According to ML-r²SCAN, Re2V13(01-1) [P-1] has a surface energy of 2.92 J/m2.

At the ML-r²SCAN level, Pt9CrMg2(201) [P4/mmm] shows a surface energy of 1.91 J/m2.